Machine-learning estimates, not calculations

| compound | space group | system | method | result |
|---|---|---|---|---|
| diamond cubic Si | - | K occupying one Si site in the first coordination shell of an interstitial Cl atom | surrogate HSE06 | energy gain upon K_Si(0) + Cl_i(+1) → K_Si–Cl_i(+1) 1.25 eV |
| ZrSiO4 | I41/amd | substitutional Sc on the Si site paired with H at an interstitial site at nearest-neighbour distance | surrogate HSE06 | energy gain upon Sc_Si(-1) + H_i(+1) → Sc_Si–H_i(0) 0.77 eV |
| monoclinic ZrO2 | - | N_i defect immediately neighbouring the O monovacancy | ML-estimated HSE06 | pair binding energy at total charge -1 2.13 eV |
| cubic BN | - | single Si atom replacing B next to the Zr-on-B substitution | estimated HSE06 | equilibrium binding energy at the valence band's top -0.67 eV |
| β-Ga2O3 | - | Ti occupying one Ga site in the first coordination shell of Cu substituting for Ga | estimated HSE06 | neutral binding energy 2.46 eV |
| bixbyite In2O3 | - | first-neighbour pair formed by Ge substituting for In and La on the In sublattice | ML-HSE06 | binding energy in the neutral charge state 0.2 eV |
| wurtzite GaN | - | Cl_i defect in the first coordination shell of one P atom in place of a host N atom | ML-predicted HSE06 | association energy for P_N(0) + Cl_i(0) → P_N–Cl_i(0) 0.26 eV |
| 3C-SiC | - | 1NN complex of Zn occupying one C site with Sn substituting for Si | ML-estimated HSE06 | binding energy (positive if they attract) (Fermi level at the valence band's top) 0.33 eV |
| cubic BAs | - | Y_B substitutional defect next to substitutional As on the B site | ML-estimated HSE06 | association energy for As_B(+1) + Y_B(0) → As_B–Y_B(+1) 0.03 eV |
| theta-Al2O3 | - | Ta replacing an Al atom beside substitutional N on the O sublattice | estimated HSE06 | energy released by the reaction N_O(+1) + Ta_Al(+2) → N_O–Ta_Al(+3) -1.14 eV |
| HfZrO4 | Pc | Mn_Hf-S_O pair, an ordered alloy | ML-HSE06 | fixed-charge binding energy (q = -2) 0.78 eV |
| rhombohedral LaAlO3 | R-3c | nearest-neighbour configuration of a single Na interstitial and C substituting for La | ML-predicted HSE06 | equilibrium binding energy at mid-gap 0.69 eV |